We used a machine-learned model to estimate what the named method would give for every value below; these are not calculations or measurements. Some random noise has been added.

The binding energy of the complex (isolated defects minus complex) for neutral defects for zinc at the boron position adjacent to gallium at the boron position in h-BN (No. 194), according to estimated HSE, is 0.4 eV.
What does estimated r²SCAN give for the work of separation after relaxation of the Bi(0001)/NbO(110) interface after the addition of 9.5 atoms/nm² of nitrogen (remark: not checked against measurements)? about 0.38 J/m2.
Modelling B(Ge)–Re(Ge) in zinc-blende Si₀.₅Ge₀.₅ (ordered mixed crystal) with estimated HSE, one finds that the E_bind (neutral pair from neutral constituents, energy released on pairing) is about -0.02 eV.
Q: What is the estimated HSE binding energy (positive if they attract) (between neutral defects) for a vacancy of Mo next to interstitial Cl in 2H-MoS2 (P63/mmc)? A: 1.9 eV.
The short answer is that the estimated HSE pairing energy (neutral defects, positive = bound) for the vacancy-zirconium pair (V_{O}–Zrᵢ) in HfZrO₄ (Pc, chemically ordered alloy) is 0.64 eV.
The value we adopt for the estimated HSE E_bind (neutral defects, positive = bound) of a pair made of a Re substitutional and a Pd substitutional (Re_Ge–Pd_Ge) in α-germanium is 0.4 eV.
We consider interstitial hafnium at the interface of TaGe2 on Si(110) (remark: an idealized interface), for which the estimated r²SCAN best-site segregation energy is -3.6 eV.
In estimated r²SCAN, the interfacial segregation energy associated with gold at an interstitial site at the interface of SiGe(100) with an overlayer of HfGe (FeB type) (remark: an idealized interface) is -2.6 eV.
Estimated r2SCAN+rVV10 work of separation (relaxed separated slabs minus the joined interface, per unit area, with the impurity on its preferred side) for a layer of Mo(110) on a substrate of TiO2-ended SrTiO3(001) with oxygen at a coverage of 0.56 ML sandwiched between them (remark: this method failed a lab check: a work of adhesion's change between two substrates): 1.3 J/m2.
Evaluating the binding energy (positive if they attract) (between neutral defects) for a substitutional Mg dopant neighboring a substitutional Zn dopant (MgGe–ZnGe) in Ge with estimated HSE gives 1.21 eV.
System: the Bi_P-Au_In associate in ZB indium(III) phosphide; functional: estimated HSE; Eb (positive means attraction) for neutral defects: about 0.5 eV.
When a layer of Sn(100) on a substrate of Mo-ended SrMoO3(001) with hydrogen at an areal density of 3.2 nm^-2 sandwiched between them (remark: this method has passed no lab check, and failed one on pairs that react) is treated with estimated r2SCAN+rVV10, the relaxed work of separation (cost per unit area of detaching the film, with the impurity on the more favourable face) is about 0.9 J/m2.
For the energy of segregation (dopant at the optimal interface site minus dopant in the semiconductor) for one aluminum atom in place of a host Si atom at the junction of Co and Si(100) (remark: an idealized interface), the estimated r²SCAN value is -1.3 eV.
Question: For In(101) in contact with VSi-ended V3Si(001) across an interface containing fluorine at a dose of 3.7e14 cm^-2 (remark: not checked against measurements), what is the relaxed work of separation (impurity left on the energetically preferred surface) in estimated r²SCAN? Answer: 1.2 J/m2.
For the E<sub>bind</sub> (positive means attraction) for neutral defects of a defect pair of Br at the O position and Sb at the Zn position (Br<sub>O</sub>–Sb<sub>Zn</sub>) in ZnO (zinc monoxide), estimated HSE yields -0.4 eV.
